Learned estimates of DFT results for materials that may not exist:

P63/mmc Mg(10-10) on Im-3m W(110) | ML-r²SCAN+rVV10 | ΔΦ (Mg relative to W): -1.34 eV
Cmmm BiTi8O7(010) on Fm-3m Cu(110), fit 4 | ML-r²SCAN+rVV10 | ΔΦ (BiTi8O7 relative to Cu): -1.34 eV
Ta2Se (001) [P4/nmm]/Zr (10-10) [P6_3/mmc] interface | ML-r²SCAN+rVV10 | ΔΦ (Ta2Se relative to Zr): -0.03 eV
ZrTe (10-10) [P-6m2]/NbAu2 (11-20) [P6/mmm] interface | ML-r²SCAN+rVV10 | ΔΦ (ZrTe relative to NbAu2): -0.58 eV
Ta2Te3 (20-1) [C2/m]/NiSi (001) [Pnma] interface | ML-r²SCAN+rVV10 | ΔΦ (Ta2Te3 relative to NiSi): 0.22 eV
YSi2 (101) [I4_1/amd]/CoSi2 (111) [Fm-3m] interface, fit 4 | ML-r²SCAN+rVV10 | ΔΦ (YSi2 relative to CoSi2): -1.51 eV
Nb2AlC (0001) [P6_3/mmc]/Cu (100) [Fm-3m] interface | ML-r²SCAN+rVV10 | ΔΦ (Nb2AlC relative to Cu): 0.25 eV
W5Si3 (110) [I4/mcm]/PmPo (100) [Fm-3m] interface | ML-r²SCAN+rVV10 | ΔΦ (W5Si3 relative to PmPo): 1.44 eV
CoSi2 (110) [Fm-3m]/YbIn (110) [Pm-3m] interface | ML-r²SCAN+rVV10 | ΔΦ (CoSi2 relative to YbIn): 1.37 eV
TmIn3 (100) [Pm-3m]/Ir3Si (101) [I4/mcm] interface | ML-r²SCAN+rVV10 | ΔΦ (TmIn3 relative to Ir3Si): -1.54 eV
Cd (0001) [P6_3/mmc]/ScAl3 (100) [Pm-3m] interface | ML-r²SCAN+rVV10 | ΔΦ (Cd relative to ScAl3): -0.28 eV
Im-3m Li(110) on Imma BaCu2(121), fit 4 | ML-r²SCAN+rVV10 | ΔΦ (Li relative to BaCu2): 0.59 eV
P6/mmm SrAg5(0001) on Fm-3m Ag(111), fit 3 | ML-r²SCAN+rVV10 | ΔΦ (SrAg5 relative to Ag): -0.41 eV
P-31m Ta2N(10-10) on Pbcn Mo2C(101) | ML-r²SCAN+rVV10 | ΔΦ (Ta2N relative to Mo2C): 0.05 eV
Nb3Si2 (100) [P4/mbm]/AlPt3 (110) [Pm-3m] interface | ML-r²SCAN+rVV10 | ΔΦ (Nb3Si2 relative to AlPt3): -1.52 eV
Ni3P (100) [I-4]/TiIr3 (100) [Pm-3m] interface | ML-r²SCAN+rVV10 | ΔΦ (Ni3P relative to TiIr3): -0.30 eV